ML-r2SCAN+rVV10 predicts that LaTaGe3Pb2Se10 (C2/c) has a formation energy of -0.73 eV per atom.
ML-r2SCAN+rVV10 with HSE06 band edges predicts that a Ti3C2Cl2 contact to 1L SnS (remark: this method failed a lab check) has an n-type SBH of 1.63 eV.